Crystal & Theory & Remark & Formation energy [eV/atom] \\
\hline
a-Ge12Te88 & ML-r²SCAN+D3 & a learned potential made the glass & 0.1 \\
a-V25Ge19Ga20Te28Se8 & ML-r²SCAN+D3 & a learned potential made the glass & -0.5 \\
amorphous Al76Sb24 oxide & ML-r2SCAN meta-GGA & a learned potential made the glass & -2.8 \\
a-As21Si12Ge2S65 & ML-r²SCAN+D3 & a learned potential made the glass & -0.3 \\
amorphous Si67Sr20Ta13 oxynitride with 20% N & ML-r2SCAN meta-GGA & a learned potential made the glass & -2.6 \\
a-Ge43Sb23S34 & ML-r²SCAN+D3 & a learned potential made the glass & -0.1 \\
a-Si9Sb5S78Te8 & ML-r²SCAN+D3 & a learned potential made the glass & -0.1 \\
amorphous Ge31As32Te22Se15 & ML-r²SCAN+D3 & a learned potential made the glass & 0.0 \\
a-As19Si5Ga10Se66 & ML-r²SCAN+D3 & a learned potential made the glass & -0.2 \\
amorphous 49.2Ta2O5-38.7SiO2-12.1Y2O3 (mol%) & ML-r2SCAN meta-GGA & a learned potential made the glass & -3.0 \\
a-Si40Se60 & ML-r²SCAN+D3 & a learned potential made the glass & -0.3 \\
amorphous Si56Al36Ta8 oxynitride with 18% N & ML-r2SCAN meta-GGA & a learned potential made the glass & -2.6 \\
amorphous Si53Al39Sc8 oxide & ML-r2SCAN meta-GGA & a learned potential made the glass & -3.0 \\
amorphous 66.7SiO2-21.2Y2O3-12.1TiO2 (mol%) & ML-r2SCAN meta-GGA & a learned potential made the glass & -3.2 \\
amorphous As21Te79 & ML-r²SCAN+D3 & a learned potential made the glass & 0.1 \\
a-As43S32Se25 & ML-r²SCAN+D3 & a learned potential made the glass & 0.0 \\
amorphous 63.9SiO2-23.8La2O3-12.2Al2O3 (mol%) & ML-r2SCAN meta-GGA & a learned potential made the glass & -3.3 \\
a-Sb27Ge16S57 & ML-r²SCAN+D3 & a learned potential made the glass & -0.2 \\
a-Si16As6Ga6Se72 & ML-r²SCAN+D3 & a learned potential made the glass & -0.3 \\
a-Ga47Si10Ge34S9 & ML-r²SCAN+D3 & a learned potential made the glass & -0.3 \\
amorphous 87.6SiO2-12.4La2O3 (mol%) & ML-r2SCAN meta-GGA & a learned potential made the glass & -3.1 \\
a-Ge23Sb27S38Te12 & ML-r²SCAN+D3 & a learned potential made the glass & -0.1 \\
amorphous 66Ga2O3-34Ta2O5 (mol%) & ML-r2SCAN meta-GGA & a learned potential made the glass & -2.5 \\
amorphous 63.9SiO2-20.4Y2O3-15.6Sc2O3 (mol%) & ML-r2SCAN meta-GGA & a learned potential made the glass & -3.4 \\
amorphous 67.6Al2O3-22.9La2O3-9.5SiO2 (mol%) & ML-r2SCAN meta-GGA & a learned potential made the glass & -3.3 \\
amorphous As16Ga16Se68 & ML-r²SCAN+D3 & a learned potential made the glass & -0.2 \\
amorphous 88.3SiO2-7.8Al2O3-3.9Ta2O5 (mol%) & ML-r2SCAN meta-GGA & a learned potential made the glass & -2.9 \\
amorphous 68.4SiO2-18.4Sc2O3-13.2Al2O3 (mol%) & ML-r2SCAN meta-GGA & a learned potential made the glass & -3.1 \\
a-Si0.86Ta0.14O1.356N0.476 & ML-r2SCAN meta-GGA & a learned potential made the glass & -2.3 \\
a-As11Ga11Se78 & ML-r²SCAN+D3 & a learned potential made the glass & -0.1 \\
a-Si0.35Ta0.35La0.3O1.736N0.193 & ML-r2SCAN meta-GGA & a learned potential made the glass & -3.0 \\
amorphous 50.5SiO2-41.9MgO-7.5Al2O3 (mol%) & ML-r2SCAN meta-GGA & a learned potential made the glass & -3.0 \\